Estimates for ideal, clean interfaces

Compound	Theory	Remark	Work of separation W_sep [J m-2]
TaO2(100) (P42/mnm)/Mo3Ga(110) (Pm-3n) junction	surrogate r2SCAN+rVV10	-	2.4
ZrIr3(100) (Pm-3m)/CdCl2(0001) (R-3m) junction	surrogate r2SCAN+rVV10	this method failed a lab check: work of separation	0.51